Compound; Space group; Method; Valence spin splitting coefficient α [eV Å]
lanthanum orthotellurate (La2TeO6); P1; ML-r²SCAN with spin–orbit coupling; 0.100
BSe3Si; R-3; ML-r²SCAN with spin–orbit coupling; 0.000
Cl8H2RbTa; P-1; ML-r²SCAN with spin–orbit coupling; 0.000
LaBiSnS5 (lanthanum bismuth tin sulfide); Pmc21; ML-r²SCAN with spin–orbit coupling; 0.128
Rb2ZnPd2O6 (rubidium zinc palladium oxide); Cm; ML-r²SCAN with spin–orbit coupling; 0.102
Na2RbTlF4 (sodium rubidium thallium fluoride); Cmcm; ML-r²SCAN with spin–orbit coupling; 0.000
Al3O7Sb; P21/c; ML-r²SCAN with spin–orbit coupling; 0.000
Cs2Ag2HfTe4 (cesium silver hafnium telluride); C2/c; ML-r²SCAN with spin–orbit coupling; 0.009
Ag2F12InPdW; P21; ML-r²SCAN with spin–orbit coupling; 0.107
KTl2InBr4 (potassium thallium indium bromide); P2/m; ML-r²SCAN with spin–orbit coupling; 0.000
BrClH2K4; P2/m; ML-r²SCAN with spin–orbit coupling; 0.000
Be3In4Hg9GeS16; C2/m; ML-r²SCAN with spin–orbit coupling; 0.000
Sb4SiSr2; Pnma; ML-r²SCAN with spin–orbit coupling; 0.000
Br2H14O2SeSi14; P-1; ML-r²SCAN with spin–orbit coupling; 0.000
AlHO6Si2; C2/c; ML-r²SCAN with spin–orbit coupling; 0.000
B12BrCs3H12; R-3m; ML-r²SCAN with spin–orbit coupling; 0.000